Surrogate-model predictions

With ML-predicted r2SCAN+rVV10, we obtain for Cmcm ZrSi2(021) on R3m BaTiO3(11-20) (remark: this method failed a lab check: work of separation) a work of separation of 1.2 J/m². Calculations on Pm-3m LuMg(110) on F-43m YNiSb(110) with ML-predicted r2SCAN+rVV10 (remark: this method failed a lab check: work of separation) yield a work of separation of 2.3 J/m². Calculations on C49 ZrSi2(001) deposited on hexagonal CuS(0001) with ML-predicted r2SCAN+rVV10 yield a work of separation of 1.8 J/m². With ML-predicted r2SCAN+rVV10, we obtain for L12 PaIr3(110) deposited on distorted antiperovskite Ca3AsN(100) (remark: this method failed a lab check: work of separation) a work of separation of 2.8 J/m². With ML-predicted r2SCAN+rVV10, we obtain for delafossite PtCoO2(01-12) deposited on cubic Fe3O4(100) a work of separation of 2.4 J/m². Calculations on Pnma ZrPtGe(001) on Fm-3m PrH2(111) with ML-predicted r2SCAN+rVV10 yield a work of separation of 2.6 J/m². Calculations on TiN(001) on VSi-ended V3Si(001) (A15 structure) with ML-predicted r2SCAN+rVV10 (remark: this method has passed no lab check, and failed one on pairs that react) yield a work of separation of 2.6 J/m². Calculations on hexagonal SrPd5(10-10) deposited on orthorhombic Nb2B3(010) with ML-predicted r2SCAN+rVV10 yield a work of separation of 4.5 J/m². Calculations on rhombohedral NaBiO3(0001) deposited on cubic ZnAl2O4(111) with ML-predicted r2SCAN+rVV10 yield a work of separation of 2.1 J/m². With ML-predicted r2SCAN+rVV10, we obtain for C2/m CuAl(10-1) on Im-3m Ta(110) a work of separation of 3.6 J/m². With ML-predicted r2SCAN+rVV10, we obtain for a Ga(010) coating on LaInO3(100) (orthorhombic perovskite type) (remark: this method failed a lab check: a work of adhesion's change between two substrates) a work of separation of 1.5 J/m². With ML-predicted r2SCAN+rVV10, we obtain for I4/mmm In(110) on P-3m1 CaMg2Bi2(0001) (remark: this method failed a lab check: work of separation) a work of separation of 0.7 J/m². Calculations on hexagonal Tm(10-10) deposited on inverse perovskite Ti3AlN(100) with ML-predicted r2SCAN+rVV10 yield a work of separation of 2.6 J/m². Calculations on tetragonal Ba2PbO4(110) deposited on cuprite Cu2O(110) with ML-predicted r2SCAN+rVV10 yield a work of separation of 1.5 J/m². Calculations on orthorhombic CaCl2(010) deposited on pyrite-type PtAs2(110) with ML-predicted r2SCAN+rVV10 yield a work of separation of 0.7 J/m². Calculations on an Au(001) coating on YB-terminated YB2(11−21) (aluminium diboride type) with ML-predicted r2SCAN+rVV10 (remark: this method has passed no lab check, and failed one on pairs that react) yield a work of separation of 2.7 J/m². With ML-predicted r2SCAN+rVV10, we obtain for a TiAl(101) coating on MoB2(01−12) (rhombohedral MoB2 type) (remark: this method has passed no lab check, and failed one on pairs that react) a work of separation of 3.9 J/m². With ML-predicted r2SCAN+rVV10, we obtain for Pm-3m CoAl(110) on Fm-3m SrS(100) (remark: this method failed a lab check: work of separation) a work of separation of 0.8 J/m². With ML-predicted r2SCAN+rVV10, we obtain for a Pd(001) coating on Ti-terminated Ti2AlN(0001) (211 MAX type) (remark: this method has passed no lab check, and failed one on pairs that react) a work of separation of 5.7 J/m². Calculations on orthorhombic PtSi(101) deposited on face-centered cubic Pt(100) with ML-predicted r2SCAN+rVV10 yield a work of separation of 3.9 J/m². Calculations on Fm-3m Co2MnAl(111) on P63mc PbI2(0001) [4H polytype] with ML-predicted r2SCAN+rVV10 (remark: this method failed a lab check: work of separation) yield a work of separation of 0.9 J/m². With ML-predicted r2SCAN+rVV10, we obtain for cubic ZrC(100) deposited on pyrochlore La2Sn2O7(100) (remark: this method failed a lab check: work of separation) a work of separation of 1.7 J/m². With ML-predicted r2SCAN+rVV10, we obtain for P63/mcm Nb5N6(10-10) on Fm-3m Yb(100) a work of separation of 3 J/m². Calculations on trigonal La2O3(0001) deposited on tetragonal Ca4Sb2O(001) with ML-predicted r2SCAN+rVV10 yield a work of separation of 0.8 J/m².